# A fitted model's guesses

## SmSI(0001)/CdCN<sub>2</sub>(01-12) interface
ML-r²SCAN+rVV10 with HSE06 band edges results
remark: 4f levels left out
valence band discontinuity ΔE<sub>v</sub> (positive if higher in SmSI): -1.16 eV

## Ba<sub>3</sub>SiO<sub>5</sub>(112)/GdScO<sub>3</sub>(110) interface
ML-r²SCAN+rVV10 with HSE06 band edges results
remark: 4f levels left out
valence band discontinuity ΔE<sub>v</sub> (positive if higher in Ba<sub>3</sub>SiO<sub>5</sub>): 0.98 eV

## KNbO<sub>3</sub>(010)/hexagonal GaN(11-20) interface
ML-r²SCAN+rVV10 with HSE06 band edges results
valence band discontinuity ΔE<sub>v</sub> (positive if higher in KNbO<sub>3</sub>): -2.07 eV

## BaMg<sub>2</sub>As<sub>2</sub>(10-11)/rhombohedral Ga<sub>2</sub>O<sub>3</sub>(0001) interface
ML-r²SCAN+rVV10 with HSE06 band edges results
valence band discontinuity ΔE<sub>v</sub> (positive if higher in BaMg<sub>2</sub>As<sub>2</sub>): 3.46 eV

## Si(100)/AlGaAs<sub>2</sub>(001) [zincblende (100)] interface
ML-r²SCAN+rVV10 with HSE06 band edges results
valence band discontinuity ΔE<sub>v</sub> (positive if higher in Si): 0.35 eV

## Fd-3m MgIn2S4(100) on Cm AlGa3N4(010) [wurtzite (11-20)]
ML-r²SCAN+rVV10 with HSE06 band edges results
valence band discontinuity ΔE<sub>v</sub> (positive if higher in MgIn<sub>2</sub>S<sub>4</sub>): -0.29 eV

## ZnSe(110)/PbBr<sub>2</sub>(100) interface
ML-r²SCAN+rVV10 with HSE06 band edges results
valence band discontinuity ΔE<sub>v</sub> (positive if higher in ZnSe): 1.31 eV

## NaErS<sub>2</sub>(10-14)/InP(100) interface
ML-r²SCAN+rVV10 with HSE06 band edges results
remark: 4f levels left out
valence band discontinuity ΔE<sub>v</sub> (positive if higher in NaErS<sub>2</sub>): -1.49 eV